Estimated by a model fitted to DFT

{"formula": "orthorhombic nickel germanide (001) on hexagonal gallium nitride (11-20)", "xc": "ML-r2SCAN+rVV10", "remark": "this method failed a lab check: work of separation", "ideal work of separation (W_sep) [J/m^2]": 1.97}
{"formula": "P4/mbm Nb3B2(110) on P63/mcm Zr5Si3(10-10)", "xc": "ML-r2SCAN+rVV10", "ideal work of separation (W_sep) [J/m^2]": 4.97}
{"formula": "tetragonal niobium phosphide (101) on cubic silicon(111)", "xc": "ML-r2SCAN+rVV10", "remark": "this method failed a lab check: work of separation", "ideal work of separation (W_sep) [J/m^2]": 2.37}
{"formula": "trigonal platinum ditelluride (0001) on hexagonal aluminum diboride (0001)", "xc": "ML-r2SCAN+rVV10", "ideal work of separation (W_sep) [J/m^2]": 0.74}
{"formula": "monoclinic niobium triselenide (001) on rhombohedral indium monoselenide (0001)", "xc": "ML-r2SCAN+rVV10", "remark": "this method failed a lab check: work of separation", "ideal work of separation (W_sep) [J/m^2]": 0.26}
{"formula": "cubic LaRu2(111) on orthorhombic BaCu2S2(001)", "xc": "ML-r2SCAN+rVV10", "remark": "this method failed a lab check: work of separation", "ideal work of separation (W_sep) [J/m^2]": 2.71}
{"formula": "cubic neodymium monotelluride (100) on orthorhombic Cu2MgSiS4(010)", "xc": "ML-r2SCAN+rVV10", "remark": "this method failed a lab check: work of separation", "ideal work of separation (W_sep) [J/m^2]": 0.56}
{"formula": "cubic TiW(110) [bcc (110)] on hexagonal sodium arsenide (0001)", "xc": "ML-r2SCAN+rVV10", "remark": "this method failed a lab check: work of separation", "ideal work of separation (W_sep) [J/m^2]": 1.12}
{"formula": "orthorhombic nickel diantimonide (010) on cubic silver(100)", "xc": "ML-r2SCAN+rVV10", "ideal work of separation (W_sep) [J/m^2]": 1.41}
{"formula": "cubic niobium(100) on trigonal titanium ditelluride (0001)", "xc": "ML-r2SCAN+rVV10", "ideal work of separation (W_sep) [J/m^2]": 2.14}
{"formula": "cubic ruthenium aluminide (110) on hexagonal Pd2Ge(10-10)", "xc": "ML-r2SCAN+rVV10", "ideal work of separation (W_sep) [J/m^2]": 3.59}
{"formula": "R-3m Y2C(10-14) on Im-3m W(110)", "xc": "ML-r2SCAN+rVV10", "ideal work of separation (W_sep) [J/m^2]": 2.94}
{"formula": "cubic strontium chloride (110) on rhombohedral KErS2(0001)", "xc": "ML-r2SCAN+rVV10", "ideal work of separation (W_sep) [J/m^2]": 0.36}
{"formula": "hexagonal tantalum diboride (10-12) on hexagonal titanium silicon carbide (10-12)", "xc": "ML-r2SCAN+rVV10", "ideal work of separation (W_sep) [J/m^2]": 4.3}
{"formula": "cubic LaNi2(110) on cubic xenon(110)", "xc": "ML-r2SCAN+rVV10", "remark": "this method failed a lab check: work of separation", "ideal work of separation (W_sep) [J/m^2]": 0.23}
{"formula": "monoclinic tin niobate (100) on rhombohedral La4Ti3O12(01-12)", "xc": "ML-r2SCAN+rVV10", "ideal work of separation (W_sep) [J/m^2]": 0.81}
{"formula": "cubic TbHg(111) on cubic molybdenum(111)", "xc": "ML-r2SCAN+rVV10", "ideal work of separation (W_sep) [J/m^2]": 3.36}
{"formula": "Fd-3m LaNi2(110) on P-3m1 Ni2In3(01-11)", "xc": "ML-r2SCAN+rVV10", "ideal work of separation (W_sep) [J/m^2]": 2.29}
{"formula": "cubic PtAl(100) on cubic lithium(110)", "xc": "ML-r2SCAN+rVV10", "ideal work of separation (W_sep) [J/m^2]": 2.09}
{"formula": "cubic molybdenum(100) on orthorhombic Nb2B3(010)", "xc": "ML-r2SCAN+rVV10", "ideal work of separation (W_sep) [J/m^2]": 6.86}
{"formula": "tetragonal pentatungsten trisilicide (100) on cubic cobalt monosilicide (100)", "xc": "ML-r2SCAN+rVV10", "ideal work of separation (W_sep) [J/m^2]": 2.98}
{"formula": "hexagonal magnesium(10-11) on monoclinic gallium oxide (100)", "xc": "ML-r2SCAN+rVV10", "remark": "this method failed a lab check: work of separation", "ideal work of separation (W_sep) [J/m^2]": 1.3}
{"formula": "cubic nickel monoaluminide (111) on tetragonal tungsten disilicide (110)", "xc": "ML-r2SCAN+rVV10", "ideal work of separation (W_sep) [J/m^2]": 4.1}
{"formula": "monoclinic Ir4Si5(001) on hexagonal titanium diboride (0001)", "xc": "ML-r2SCAN+rVV10", "ideal work of separation (W_sep) [J/m^2]": 5.17}
{"formula": "Fe(110) on La2SiO5(−101) (X1 oxyorthosilicate structure)", "xc": "ML-r2SCAN+rVV10", "remark": "this method failed a lab check: a work of adhesion's change between two substrates", "separation work [J/m^2]": 1.34}
{"formula": "hexagonal YGa2(10-11) on cubic potassium zinc fluoride (110)", "xc": "ML-r2SCAN+rVV10", "remark": "this method failed a lab check: work of separation", "ideal work of separation (W_sep) [J/m^2]": 1.29}
{"formula": "hexagonal carbon(0001) on orthorhombic distrontium germanide (001)", "xc": "ML-r2SCAN+rVV10", "remark": "this method failed a lab check: work of separation", "ideal work of separation (W_sep) [J/m^2]": 0.63}
{"formula": "Cmcm La3TaO7(001) on F-43m AlP(110)", "xc": "ML-r2SCAN+rVV10", "ideal work of separation (W_sep) [J/m^2]": 1.85}
{"formula": "Pm-3m SmRh(111) on P4/nmm PrOI(001)", "xc": "ML-r2SCAN+rVV10", "remark": "this method failed a lab check: work of separation", "ideal work of separation (W_sep) [J/m^2]": 0.52}
{"formula": "orthorhombic scandium(III) selenide (001) on trigonal AgScSe2(10-10)", "xc": "ML-r2SCAN+rVV10", "ideal work of separation (W_sep) [J/m^2]": 0.47}
{"formula": "cubic hafnium carbide (100) on orthorhombic SrSn(001)", "xc": "ML-r2SCAN+rVV10", "ideal work of separation (W_sep) [J/m^2]": 1.15}
{"formula": "tetragonal iron platinum (101) on tetragonal Mo3B2(100)", "xc": "ML-r2SCAN+rVV10", "ideal work of separation (W_sep) [J/m^2]": 4.19}